rhombohedral Ba2CoPtO6 (space group R-3m)
functional: ML-r2SCAN+U
current spin polarisation P: -95 %

tetragonal Sc4CON2 (space group I4/mmm)
functional: ML-r2SCAN
Im ε_inter at ħω = 3 eV: 6.56

rhombohedral K2Na2CdSbAs (space group R3m), at 300 K
functional: ML-r2SCAN
lattice thermal conductivity κL: 0.99 W m-1 K-1

Pm-3n V3Sn(110) on F-43m GaP(110)
functional: ML-r2SCAN+rVV10
shortest interfacial contact distance: 2.28 angstrom